In place of calculations or measurements, all entries below give a machine-learned model's estimate of what the named method would yield. Some random noise has been added.

The estimated HSE06 functional places the trap binding energy (last interstitial only, all species neutral, positive if trapped) for a single Be4V defect in silicon with an interstitial Al atom attached at 3.1 eV.
For a system consisting of interstitial Mn attached to a vacancy whose nearest neighbours include two C in Si, the estimated HSE06 interstitial binding energy (relative to the existing neutral cluster and a distant neutral interstitial, positive if bound) is 3.3 eV.
Estimated HSE06 puts the neutral-pair binding energy for a pair of adjacent defects in silicon comprising Sn substituting for Si and Li at a site normally held by Si at about 1.49 eV.
Result for a single Fe interstitial trapped by a cluster of three In substituted next to a vacancy in Ge, estimated HSE06 level, trap binding energy (last interstitial only, all species neutral, positive if trapped): 1.8 eV.
Based on estimated HSE06, the complex binding energy (sum of the two neutral formation energies minus that of the neutral pair) for an extra Fe atom between lattice sites as a nearest neighbour of Se substituting for Ge in SiGe, ordered as zinc blende (the real alloy is random) is estimated at 1.1 eV.
The estimated HSE06 result for the pair binding energy of H occupying one Ge site adjacent to O at a site normally held by Si in SiGe, ordered as zinc blende (the real alloy is random) (remark: all defects neutral) is 2.55 eV.
The predicted defect-defect binding energy for the nearest-neighbour configuration of the Li-on-Si substitution and W on the Si sublattice in silicon (remark: all defects neutral), using estimated HSE06, is about 2.2 eV.
The binding energy (separated minus paired, all defects neutral) for the 1NN complex of the Sb-on-Ge substitution with H on the Ge sublattice in Ge (Fd-3m), according to estimated HSE06, is 1.3 eV.
Next is a vacancy decorated with two As and one Mg on adjacent substitutional sites in germanium, where estimated HSE06 puts the vacancy-dopant cluster binding energy (amount by which the neutral cluster lies below all its isolated neutral parts) at about 5.2 eV.
For the pair binding energy (neutral charge states, negative if unbound) of substitutional vanadium on the Ge site paired with S substituting for Ge at nearest-neighbour distance in SiGe, ordered as zinc blende (the real alloy is random), estimated HSE06 yields about 1.42 eV.
The estimated HSE06 value of the pair binding energy for an extra Pt atom between lattice sites immediately neighbouring Au on the Ge sublattice in SiGe (F-43m) (remark: all defects neutral) is 1.42 eV.
Checked the estimated HSE06 binding energy (separated minus paired, all defects neutral) for the 1NN complex of Au at an interstitial site with the Ga_Ge substitutional defect in Ge and got 0.62 eV.
[estimated HSE06] The binding energy for the first-neighbour pair formed by interstitial H and the Re_Ge substitutional defect in SiGe, ordered as zinc blende (the real alloy is random) (remark: all defects neutral) is about 2.2 eV.
We report the estimated HSE06 trap binding energy (last interstitial only, all species neutral, positive if trapped) for the vacancy-dopant cluster Sn4V in germanium after capturing the Mo_i defect as 1.86 eV.
The predicted complex binding energy (sum of the two neutral formation energies minus that of the neutral pair) for a single Cu atom replacing Ge adjacent to interstitial Fe in SiGe, ordered as zinc blende (the real alloy is random), using estimated HSE06, is about 1.62 eV.
What does estimated HSE06 give for the pair binding energy of a defect pair in SiGe, ordered as zinc blende (the real alloy is random) with a single Mn atom replacing Ge next to an extra Au atom between lattice sites (remark: all defects neutral)? 1.4 eV.
What does estimated HSE06 give for the interstitial trapping energy (energy before capture minus energy after, neutral charge states throughout) of the complex formed when interstitial Cr joins a complex of one vacancy and three B on adjoining lattice sites in silicon? 2.96 eV.
